Rough figures, taken from calculations and perturbed at random

[approximate r2SCAN] β-Si3N4, +1 state of interstitial Br: activation energy for migration (along [0 0 1]) = 0.12 eV
[approximate r2SCAN] GeO2 [P3121], C interstitial in the 0 charge state, α-quartz: diffusion barrier (along [0 0 1]) = 2.73 eV